{"formula": "TiIr3 on GaN(0001)", "xc": "ML-r²SCAN with HSE06 band edges", "remark": "this method failed a lab check", "n-SBH [eV]": 1.17}
{"formula": "gold (Au)", "sg": "Pm-3n, cubic", "case": "isolated Ti solute atom", "xc": "ML-DFT-r2SCAN", "enthalpy of dissolution of the solute from its elemental form [eV]": -1.16}